Estimates from a network trained on simulations for known or invented materials (not calculations)

When PdCaGe in Imm2 is calculated with ML-r²SCAN, the ħω_p is 3.8 eV.
We ran ML-r²SCAN on the (110) face of Al₁₁Ru₄ in P-1 and found that its E_vac − EF is 4.3 eV.
We ran ML-r²SCAN on the (102) surface of Ag2MnSiSe4 in I-42m (from the bulk band edges) and found that its ionization potential is 5.7 eV.
When the (0001) face of PdMo₂O in R-3m is calculated with ML-RPBE, the nitrogen adsorption energy calculated with the RPBE functional is 0.2 eV.
When the Pd₃B/germanium(111) interface is calculated with ML-r2SCAN with HSE06 band edges (remark: this method failed a lab check), the electron barrier height is 0.7 eV.
We ran ML-r2SCAN+rVV10 with HSE06 band edges on Zn vacancy in Mg15ZnS16 in Im-3m (remark: further charges may be stable) and found that its acceptor ionization energy (0/-) is 0.6 eV.
When a dilute Si solute in P in Cmce is calculated with ML-r2SCAN+rVV10, the solution energy referenced to the solute's elemental chemical potential is 0.7 eV.
When Sc2Cu3O8 in C2/m is calculated with ML-r²SCAN, the E_form is -1.8 eV/atom.
When glassy silicon zirconium yttrium oxynitride (Zr/(Si+Zr+Y) = 0.14, Y/(Si+Zr+Y) = 0.08, N/(N+O) = 0.22) is calculated with ML-r2SCAN+rVV10 (remark: a learned potential made the glass), the mass density ρm is 3.1 g/cc.
When Fe₆₀Ga₂₃P₁₇ amorphous alloy (at.%) is calculated with ML-r²SCAN (remark: a learned potential made the glass), the mass density ρm is 7.2 g/cc.
When GaScAg₂Te₄ in I-4 is calculated with ML-r2SCAN+rVV10 (remark: without LO-TO splitting), the highest-frequency Γ mode without LO–TO splitting is 240 cm-1.
We ran ML-r²SCAN on Hf2(PO4)2(SeO4) in Cc and found that its hole effective mass mp* is 5 m0.
We ran ML-r²SCAN on the (210) face of NiNb₆Ta in P4₂/mmc and found that its E_vac − EF is 4.0 eV.
We ran ML-r2SCAN with hybrid band edges on the a-Al₀.₇Tm₀.₃O₁.₅–4H-SiC interface (remark: a learned potential made the glass; this method failed a lab check; 4f levels left out) and found that its conduction band offset Ec(insulator) − Ec(semiconductor) is 0.8 eV.
When Sc₂AcRb₃Te₆ in C2/m is calculated with ML-HSE06, the estimated energy band gap is 1.9 eV.
We ran ML-r²SCAN on Ga₆Pd₄Ca in P-6m2 and found that its E_form is -0.6 eV/atom.
When the LaₓY₁₋ₓScO₃ (x = 0.5)–NaₓAg₁₋ₓTaO₃ (x = 0.5) heterointerface, (001) orientation, at the in-plane lattice constant of SrTiO₃ is calculated with an ML model of a dielectric-dependent hybrid + spin-orbit coupling (remark: this method failed a lab check), the conduction band offset Ec(second layer) − Ec(first layer) is -2.5 eV.
We ran ML-r2SCAN+U+rVV10 on Mn3V6Cu2Ge2O23 in P21/m and found that its shear modulus of elasticity is 42 GPa.
We ran ML-HSE06 + spin-orbit coupling on the In₀.₀₆₂₅Al₀.₅Ga₀.₄₃₇₅As–indium phosphide heterointerface, (001) orientation, at the in-plane lattice constant of GaAs (remark: this method failed a lab check) and found that its conduction band offset Ec(second layer) − Ec(first layer) is -0.5 eV.
When amorphous Se88Ti12 oxynitride with 38% N is calculated with an ML model of a learned potential, the ρ_mass is 3.8 g/cc.
We ran ML-r²SCAN on the (101) surface of LaAg in Pnma and found that its E_vac − EF is 2.7 eV.
We ran ML-r2SCAN+U and HSE06 on VTa₂Mg₂O₈ in C2/c and found that its static k value is 13.
When the In₀.₃₁₂₅Ga₀.₆₈₇₅As₀.₇₅Sb₀.₂₅–In₀.₁₈₇₅Ga₀.₈₁₂₅As₀.₀₆₂₅P₀.₁₂₅Sb₀.₈₁₂₅ heterointerface, (001) orientation, at the in-plane lattice constant of In₀.₂₅Al₀.₇₅As is calculated with ML-HSE06 + spin-orbit coupling (remark: this method failed a lab check), the conduction band offset Ec(second layer) − Ec(first layer) is 0.5 eV.
When amorphous Si15Sb20Se65 is calculated with ML-r2SCAN+rVV10 (remark: a learned potential made the glass), the Young's modulus E is 15 GPa.
We ran ML-r²SCAN on the (101) face of Ba₂AsO₄F in Pnnm and found that its ionization potential is 5.4 eV.
When amorphous As62Te24Se14 is calculated with ML-r2SCAN with HSE06's shift (remark: a learned potential made the glass; this method failed a lab check), the estimated Tauc gap is 0.8 eV.
When Cu2Ga2Se3S in C2 (temperature: 300) is calculated with ML-r2SCAN+rVV10, the directionally averaged lattice thermal conductivity κl at 300 K for a monoisotopic composition (Peierls–Boltzmann equation, r2SCAN) is 8 W/(m K).
When SiPF₇ in Pmn2₁ is calculated with ML-r2SCAN+rVV10, the electron band mass is 2.2 m0.
We ran ML-r2SCAN+rVV10 with HSE06 band edges on a magnesium-for-aluminum substitution in AlGaSr₂Se₅ in Cmc2₁ (remark: further charges may be stable) and found that its acceptor ionization energy (0/-) is 0.4 eV.
When the (10-1) surface of Rh2SnAs in P21/m is calculated with ML-RPBE, the hydrogen adsorption energy calculated with the RPBE functional is -0.2 eV.
We ran ML-r2SCAN+rVV10 on a-Ga₀.₉₁P₀.₀₉O₁.₄₃N₀.₁₁ (remark: a learned potential made the glass) and found that its mass density ρm is 4.9 g/cc.
When GaPO₄ in Cmcm is calculated with ML-r²SCAN, the hole effective mass mp* is 1.8 m0.